Machine-learned estimates follow: all values approximate what the named method would give, and none is a calculation or measurement. Some random noise has been added.

The surrogate r2SCAN value of the segregation energy (energy change on moving the dopant from inside the semiconductor to its most stable interface site) for B on the Ge sublattice at an interface site in the Bi/Ge(001) stack (remark: an idealized interface) is 0.0 eV.
The surrogate r2SCAN result for the interface segregation energy (referenced to the dopant inside the semiconductor, negative if the best interface site attracts it) of C at an interstitial site at the interface that SiGe(001) forms with Yb3Si5 (AlB2 type with ordered vacancies) (remark: an idealized interface) is about -2.5 eV.
Estimated interfacial dopant segregation energy for a single Cr interstitial at the interface of TiNi on SiGe(110) (remark: an idealized interface) (surrogate r2SCAN): about -2.5 eV.
Checked the surrogate r2SCAN best-site segregation energy (interface minus semiconductor interior) for the amorphous Sc0.9Si0.1O1.55/Ge(001) heterointerface hosting an extra Ta atom between lattice sites (remark: an idealized interface; a learned potential made the glass) and got -6.3 eV.
For one Zn atom in an interstitial position where Zr meets Si(111) (remark: an idealized interface), the solute segregation energy (energy with the dopant at its preferred interface site less that with it in the semiconductor) expected from surrogate r2SCAN is -2.39 eV.
For an interface between Lu5Si3 (relaxed from COD 7222809) and Ge(001) containing an extra Cu atom between lattice sites (remark: an idealized interface), the surrogate r2SCAN minimum segregation energy (interface minus semiconductor interior, at the most favourable site) is -2.0 eV.
Turning to the Zr5Ge3/Ge(111) heterointerface hosting a substitutional Ga atom (remark: an idealized interface), the surrogate r2SCAN segregation energy per atom (most stable interface position minus a position inside the semiconductor) amounts to about -0.54 eV.
